1. CdAlVO4 (space group Imma): ML-r2SCAN+U and HSE06 optical dielectric constant 3.97
2. AlSrIO$_6$ (space group P312): ML-DFT-r2SCAN electronic part of the relative permittivity at the r²SCAN level 3.09
3. In$_2$CaO$_4$ (space group P2$_1$/m): ML-DFT-HSE06 optical dielectric constant 3.69
4. ordered Mg$_{0.5}$Zn$_{0.5}$S (space group Pna2$_1$): ML-DFT-r2SCAN optical dielectric constant 4.48
5. InSmO$_3$ (space group Pmc2$_1$): ML-DFT-r2SCAN electronic part of the relative permittivity at the r²SCAN level 4.38
6. NaZnHg2C6F13 (space group P-1): ML-r2SCAN and r2SCAN+rVV10 optical dielectric constant 2.41
7. SrCs$_2$O$_2$ (space group P2$_1$): ML-DFT-HSE06 optical dielectric constant 3.20
8. Be$_2$ThSiO$_6$ (space group P$\bar{3}$): ML-DFT-r2SCAN electronic part of the relative permittivity at the r²SCAN level 3.77
9. RbSi$_2$BO$_6$ (space group P2$_1$2$_1$2$_1$): ML-DFT-r2SCAN optical dielectric constant 2.47
10. SrV(PO4)2 (space group P-1): ML-r2SCAN+U and HSE06 optical dielectric constant 3.27
11. In$_3$LaCaO$_7$ (space group Cmm2): ML-DFT-HSE06 optical dielectric constant 3.93
12. Sr$_3$P$_2$ (space group C2/m): ML-r2SCAN and r2SCAN+rVV10 optical dielectric constant 6.50